# Estimates from a network trained on simulations for known or invented materials (not calculations)

ML-r²SCAN run on OsSeS (No. 198) finished: wavenumber of the most intense infrared band = 320 cm⁻¹
ML-r²SCAN+SOC run on P4S5 (No. 11) finished: bandgap (r2SCAN, SOC included) = 2.57 eV